amorphous Ge70As30
functional: ML-r2SCAN+rVV10
remark: a learned potential made the glass
material density: 5.2 g cm⁻³

amorphous Si58H16Li16P10 oxide
functional: ML-r2SCAN+rVV10
remark: a learned potential made the glass
material density: 2.3 g cm⁻³